# Estimates from a network trained on simulations for real and hypothetical materials

Calculations on GaPt5Mg6 in Immm, orthorhombic with ML-PBEsol with spin–orbit coupling yield an electron-phonon resistivity at 300 K of 8.3 micro-ohm cm. With ML-PBEsol with spin–orbit coupling, we obtain for Ba3P6Pd2Pt18 in P-31m, trigonal an electron-phonon resistivity at 300 K of 65 micro-ohm cm. Calculations on Ga2Ca in Imma, orthorhombic with ML-DFT-r2SCAN yield an electron-phonon resistivity at 300 K of 23.7 micro-ohm cm. Calculations on NiTiGeP in P4/nmm, tetragonal with ML-DFT-r2SCAN yield an electron-phonon resistivity at 300 K of 30.9 micro-ohm cm.